Estimated by a model fitted to DFT

Q: What does surrogate r2SCAN+rVV10 give for an Au (111)/trigonal GeO2 (01-11) stack (remark: this method failed a lab check: work of separation)?
A: The work of interfacial separation is 1.28 J/m2.

Q: What does surrogate r2SCAN+rVV10 give for a Ba2PbO4 (110)/ZnSnF6 (01-12) stack?
A: The work of interfacial separation is 0.98 J/m2.

Q: What does surrogate r2SCAN+rVV10 give for a MgCu2 (110)/Nb3Al2C (110) stack?
A: The work of interfacial separation is 3.26 J/m2.

Q: What does surrogate r2SCAN+rVV10 give for P63mc InN(0001)A on R-3m KPrO2(0001)?
A: The work of interfacial separation is 0.93 J/m2.

Q: What does surrogate r2SCAN+rVV10 give for a TiAlN2 (110) [rock salt (100)]/ScAl3 (111) stack?
A: The work of interfacial separation is 1.55 J/m2.

Task: estimate the surrogate r2SCAN+rVV10 result for a TiRu (100)/BiSe2 (100) stack (remark: this method failed a lab check: work of separation).
Answer: work of interfacial separation 3.44 J/m2

Task: estimate the surrogate r2SCAN+rVV10 result for a NdCd (110)/ZnSnP2 (110) stack (remark: this method failed a lab check: work of separation).
Answer: work of interfacial separation 2.11 J/m2

Task: estimate the surrogate r2SCAN+rVV10 result for P-3m1 SrMg2N2(0001) on 4H SiC(0001)A.
Answer: work of interfacial separation 2.86 J/m2

Task: estimate the surrogate r2SCAN+rVV10 result for a Pd2Ge (10-10)/Nb4N5 (001) stack.
Answer: work of interfacial separation 2.1 J/m2

Task: estimate the surrogate r2SCAN+rVV10 result for P213 PtAl(100) on Im-3m Na(110).
Answer: work of interfacial separation 1.45 J/m2

Task: estimate the surrogate r2SCAN+rVV10 result for a cubic PbTiO3 (100)/CaZn2P2 (10-11) stack.
Answer: work of interfacial separation 1.21 J/m2

Task: estimate the surrogate r2SCAN+rVV10 result for a β-Co (100)/KAgO (101) stack (remark: this method failed a lab check: work of separation).
Answer: work of interfacial separation 1.06 J/m2